ML-r2SCAN with HSE06 band edges gives GaP (001) with a NbPd3 overlayer (remark: this method failed a lab check) a hole barrier of 1.05 eV.